Formula & Space group & Theory & Predicted band gap [eV] \\
\hline
triclinic K$_{2}$RbEu$_{3}$P$_{3}$O$_{12}$ & P$\bar{1}$ & ML-HSE06 & 2.12 \\
monoclinic Mn$_{16}$H$_{12}$ZnN$_{6}$O$_{4}$ & C2/c & ML-HSE06 & 1.78 \\
hexagonal Mg$_{2}$Ge (magnesium germanide) & P$\bar{6}$2m & ML-HSE06 & 0.00 \\
triclinic C$_{5}$H$_{10}$N$_{2}$O$_{8}$Zn & P$\bar{1}$ & ML-HSE06 & 4.90 \\
orthorhombic CaTa$_{2}$O$_{4}$ (calcium tantalum oxide) & Pbcm & ML-HSE06 & 2.14 \\
rhombohedral SrPdF$_{6}$ (strontium palladium fluoride) & R$\bar{3}$ & ML-HSE06 & 4.49 \\
Sr2NiO2F2 & I4/mmm & ML-HSE06 & 3.69 \\
rhombohedral Bi$_{2}$TeSe & R$\bar{3}$m & ML-HSE06 & 0.00 \\
tetragonal BaScMn$_{4}$P$_{4}$ (barium scandium manganese phosphide) & P4/mmm & ML-HSE06 & 0.00 \\
monoclinic LaPd$_{3}$Zn$_{9}$ intermetallic & C2/m & ML-HSE06 & 0.00 \\
triclinic Ca$_{3}$Al$_{8}$MoO$_{16}$ (calcium aluminum molybdenum oxide) & P1 & ML-HSE06 & 2.50 \\
triclinic C$_{14}$H$_{15}$FO$_{3}$S & P$\bar{1}$ & ML-HSE06 & 4.52 \\